| crystal | space group | case | method | E_f (close antisite pair) [eV] |
|---|---|---|---|---|
| Bi5Sb2Ru3O21 | C2/m | Bi and Sb on each other's sites, charge: 0 | ML-DFT (r2SCAN) | 1.17 |
| MnPb2TeO6 | Fm-3m | single Mn ↔ Te site swap, charge: 0 | ML-r2SCAN+U | 2.22 |
| TiMnCu2Se4 | Pmn21 | single Cu ↔ Mn site swap, charge: 0 | ML-DFT (r2SCAN) | 0.17 |
| Pd2SrSi2 | I4/mmm | single Pd ↔ Si site swap, charge: 0 | ML-DFT (r2SCAN) | 0.95 |
| stannite-type SnHgCu2Te4 | - | single Cu ↔ Hg site swap, charge: 0 | ML-r2SCAN+rVV10 | 0.16 |
| Y3TlF10 | Pmma | single Y ↔ Tl site swap, charge: 0 | ML-DFT (r2SCAN) | 2.19 |
| Ga3Hf | P42/mnm | single Ga ↔ Hf site swap, charge: 0 | ML-DFT (r2SCAN) | 2.33 |
| Nb3Sb | Pm-3n | Nb and Sb on each other's sites, charge: 0 | ML-DFT (r2SCAN) | 2.69 |
| Pd2ZrIn | Fm-3m | Pd and Zr on each other's sites, charge: 0 | ML-DFT (r2SCAN) | 1.41 |
| CuPtCa | Imma | single Ca ↔ Pt site swap, charge: 0 | ML-DFT (r2SCAN) | 2.77 |
| TaSr2N3 | C2/c | single Sr ↔ Ta site swap, charge: 0 | ML-DFT (r2SCAN) | 4.02 |
| NbVO5 | Cm | single Nb ↔ V site swap, charge: 0 | ML-r2SCAN+U | 0.49 |